Neural-network predictions.

Calculations on C and Co on each other's sites in Y2CoZnC [P4/mmm] (charge: 0) with ML-DFT (r2SCAN) yield an energy required to interchange two atoms on nearby lattice sites of 2.97 eV.